Learned estimates of DFT results for possibly hypothetical materials (not calculations)

[ML-hybrid DFT (HSE06)] tetragonal TlAlP2 [I-42d, no. 122]: estimated band-gap energy = 1.7 eV
[ML-r2SCAN+rVV10] Nb2CS2 contact to monolayer phosphorene: rigid work of separation = 0.3 J/m2